Estimated by a model fitted to DFT

- HfO2 [Pca21], vacancy of O next to interstitial Li: ML-estimated HSE06 (remark: shallow levels aren't counted) ε(0/-1) referenced to the valence band edge 4.96 eV
- α-Al2O3, Cd_Al substitutional defect with the P-on-Al substitution as its nearest neighbour: ML-estimated HSE06 (remark: shallow levels aren't counted) E(-3/-5) − E_VBM 7.72 eV
- wurtzite GaN, Fe replacing a Ga atom next to an Y_Ga substitution: estimated HSE06 (remark: shallow levels aren't counted) location of ε(0/-1) above the valence band edge 2.7 eV
- hafnon (HfSiO4), nearest-neighbor pair of magnesium on the silicon site and cadmium at a silicon site: ML-predicted HSE06 (remark: shallow levels aren't counted) thermodynamic charge transition level (-2/-3) from the valence band 2.24 eV
- 4H-CSi [P63mc, #186], pair made of vanadium at the Si position and Ga at the Si position: ML-HSE06 (remark: shallow levels aren't counted) (-2/-1) CTL above the VBM 2.56 eV
- β-Ga2O3 [C2/m], complex of an extra, interstitial Li atom and an extra, interstitial N atom: ML-predicted HSE06 (remark: shallow levels aren't counted) ε(+2/+1) − E_V 1.99 eV
- InGaZnO4 [P2/m], Sn on the In site beside a Li atom occupying a Ga site, an ordered alloy: ML-HSE06 (remark: shallow levels aren't counted) transition level for +2/+1 relative to the VBM 0.01 eV
- zinc-blende GaAs, Br_As-C_Ga pair: ML-HSE06 (remark: shallow levels aren't counted) +3/+1 level relative to the VBM 0.3 eV
- wurtzite AlN [P63mc], As_N-Co_i pair: surrogate HSE06 (remark: shallow levels aren't counted) thermodynamic charge transition level (+3/+2) from the valence band 0.73 eV
- monoclinic ZrO2 [P21/c], Li_Zr-Re_Zr pair: ML-HSE06 (remark: shallow levels aren't counted) ε(-1/-2) − E_V 3.45 eV
- Cu2O [Pn-3m], carbon on the oxygen site paired with an extra, interstitial lithium atom: ML-HSE06 (remark: shallow levels aren't counted) +1/0 charge-state transition energy above the VBM 0.28 eV
- Hf0.5Zr0.5O2 in hafnia's polar orthorhombic form, with Hf and Zr in alternate (001) planes, Br on O's site next to C on O's site: ML-estimated HSE06 (remark: shallow levels aren't counted) +5/+3 level, VBM-referenced 2.65 eV